Output of a DFT surrogate for materials that may not exist

[ML-PBE0] KAlTi2O6 [R-3]: atomic volume = 13.9 Å³/atom
[ML-r²SCAN+rVV10] Pmc21 AlInN2(010) [wurtzite (10-10)]/Fm-3m CdO(100): shortest distance across the interface = 2.18 Å
[ML-r²SCAN+rVV10] Sb(0001)–lithium niobate-structured LiTaO3(10−10) interface (remark: this method failed a lab check): metal–substrate work of adhesion Wa (not exceeding 2σ_metal) = 0.310 J m-2
[ML-r²SCAN] Zn2Cu [P1] (remark: probably metallic, and in good metals electrons carry most of the heat): theoretical minimum κL = 0.94 W/m-K